Machine-learning estimates, not calculations

monoclinic HfO2 in P21/c, interstitial Cu next to interstitial Cu / surrogate HSE06 / binding energy of the complex formed via Cu_i(+2) + Cu_i(+2) → Cu_i–Cu_i(+4): -0.65 eV
wurtzite AlN in P63mc, Mn occupying one Al site as a nearest neighbour of W at a site normally held by Al / ML-predicted HSE06 / binding energy (positive if they attract) (Fermi level at mid-gap): 1.06 eV
4H-SiC in P63mc, O substituting for C and one Be atom in an interstitial position side by side / ML-estimated HSE06 (remark: shallow levels aren't counted) / +4/+2 thermodynamic level (from VBM): 0.39 eV
low quartz (SiO2), Sn on the Si sublattice next to a single C interstitial / ML-predicted HSE06 / binding energy when E_F lies at the conduction band's bottom: 0.13 eV
bulk hexagonal BN, interstitial Lu atom carrying total charge +3 / ML-r2SCAN / migration enthalpy: 0.97 eV
monoclinic ZrO2, C atom occupying a Zr site next to Cu in place of one Zr atom / estimated HSE06 (remark: shallow levels aren't counted) / ε(-3/-5) − E_V: 4.66 eV
zinc-blende ZnTe, interstitially diffusing C with charge 0 / ML-predicted HSE06 / kinetic barrier to long-range diffusion: 0.77 eV
orthorhombic Si2N2O, N_O-Na_Si complex / ML-estimated HSE06 / binding energy of the pair in charge state -4: -2.04 eV
HfSiO4 in I41/amd, Ag_Si substitution paired with a V_Si vacancy / ML-estimated HSE06 (remark: shallow levels aren't counted) / transition level above valence band (-3/-4): 3.58 eV
zircon, ZrSiO4, complex of a K_Si substitution and a N interstitial / ML-HSE06 / charge-conserving binding energy for K_Si(+1) + N_i(+2) → K_Si–N_i(+3): 1.37 eV
α-Al2O3, substitutional Ga on the Al sublattice next to a Ta_Al substitution / ML-HSE06 (remark: shallow levels aren't counted) / energy of the -2/-3 transition above the valence band top: 7.92 eV
2H-WS2, P_W substitutional defect directly beside Ti at a site normally held by W / surrogate HSE06 (remark: shallow levels aren't counted) / CBM-referenced depth of ε(-1/-2): 0.77 eV
bixbyite In2O3, one Mg atom in place of a host In atom and the Ag-on-In substitution on neighbouring sites / surrogate HSE06 / binding energy (positive if they attract) (Ag_In(0) + Mg_In(0) → Ag_In–Mg_In(0)): 0.95 eV
anatase TiO2, Pd_i carrying total charge +3 / ML-estimated r2SCAN / hopping barrier for long-range diffusion: 1.17 eV
zinc-blende GaP in F-43m, nearest-neighbor pair of Te substituting for P and a B_Ga substitution / ML-estimated HSE06 / stabilization energy of the pair in B_Ga(0) + Te_P(+1) → B_Ga–Te_P(+1): 0.24 eV
Hf0.5Zr0.5O2 in hafnia's polar orthorhombic form, with Hf and Zr in alternate (001) planes, substitutional Se on the O site directly beside Mg at a site normally held by Hf / ML-estimated HSE06 / neutral-state association energy: 3.3 eV